Machine-learning estimates, not calculations

Formula, System, Functional, Migration enthalpy [eV]
HfO2, "C_O + V_O complex [+2], polar orthorhombic", surrogate r2SCAN, 1.47